Estimated by a model fitted to DFT

Task: estimate the ML-estimated r2SCAN+rVV10 result for P63/mmc V2AlC(10-10) on Fm-3m LaP(100) (remark: this method failed a lab check: work of separation).
Answer: work of separation W_sep 1.3 J/m²